Neither calculated nor measured, every value below is a machine-learned model's estimate of what the named method would find. Some random noise has been added.

The estimated r2SCAN data give the segregation energy for chromium at an interstitial site in the interfacial region of NiSi/SiGe(001) (remark: an idealized interface) as -2.3 eV.
[estimated r2SCAN+rVV10] The relaxed separation energy per unit area for the interface between Rh(001) and HfO$_{2}$(100) (polar orthorhombic hafnia structure) containing 0.15 ML of nitrogen (remark: this method failed a lab check: a work of adhesion's change between two substrates) is 1.6 J m⁻².
For a complex of one vacancy and two Mg and two Al on adjoining lattice sites in diamond cubic Si, we find the estimated HSE06 overall cluster binding energy (all species neutral, positive when more stable than the fully separated parts) to be 5.6 eV.
Entry for a Na_{Al}-O_{N} pair in aluminum nitride: estimated HSE06 binding energy (positive if they attract) (between neutral defects) = 5.2 eV.
The short answer is that the estimated r2SCAN segregation energy (best interface site versus semiconductor bulk, negative values favour pile-up) for NiGe on Si(001) with the Al_i defect at the interface (remark: an idealized interface) is -2.6 eV.
For Br on O's site next to Co on Cu's site in Cu2O (Pn-3m), the association energy for neutral defects (positive means attraction) expected from estimated HSE06 is about 0.2 eV.
